Machine-learning estimates, not calculations

formula  case  theory  binding energy for E_F pinned at the valence band's top [eV]
zincite (ZnO)  Fe-on-Zn substitution adjacent to a single Nb atom replacing Zn  surrogate HSE06  -1.26